{"compound": "Li3MgMn5O12", "space_group": "P1", "method": "ML-r²SCAN+U", "Curie Weiss temperature [K]": 8}
{"compound": "Ca4Bi4Pb3O16 (calcium bismuth lead oxide)", "space_group": "R3c", "method": "ML-r²SCAN shifted to the HSE06 gap", "refractive index at 589 nm (across c)": 2.36}
{"compound": "K3Pb2PaO6", "space_group": "P-3m1", "method": "ML-r2SCAN", "longitudinal sound speed [km/s]": 3.49}
{"compound": "In0.25Ga0.75As0.125P0.875/Ga0.75Al0.25P heterojunction, pseudomorphic on In0.125Ga0.875P(001)", "method": "ML-HSE06 + spin-orbit coupling", "predicted second layer's gap [eV]": 2.13}
{"compound": "Co-Pd-Pt compound CoPd2Pt9", "space_group": "P4/mmm", "method": "ML-r2SCAN", "reflectance (633 nm) [%]": 76.3}
{"compound": "Cs10DyAg3GeTe3O4", "space_group": "R3", "method": "ML-r²SCAN+rVV10 and r²SCAN", "hole polaron binding [meV]": 99}
{"compound": "Y5SbAs3P", "space_group": "I4/m", "method": "ML-r²SCAN+rVV10", "width of hyperbolic range [eV]": 0.000}
{"compound": "Si12H16AgBF4As4O2", "space_group": "P-4", "method": "ML-r²SCAN+rVV10", "mean phonon frequency [cm-1]": 697}
{"compound": "CaBi2O4 (calcium bismuth oxide)", "space_group": "Cmcm", "system": "evaluated at temperature T = 300 K", "method": "ML-r²SCAN+U", "frequency below which heat is carried (90%) [cm-1]": 266}
{"compound": "Ga16PN15", "space_group": "Cmcm", "method": "ML-r2SCAN", "cohesive energy [eV/atom]": 4.24}
{"compound": "Ag2ScCoS4 (silver scandium cobalt sulfide)", "space_group": "I-4", "method": "ML-r2SCAN", "electron polaron mass [m_e]": 1.27}
{"compound": "K2GaAlS4 (potassium gallium aluminum sulfide)", "space_group": "I-4", "method": "ML-r²SCAN + spin-orbit coupling", "r2SCAN gap with the coupling [eV]": 3.76}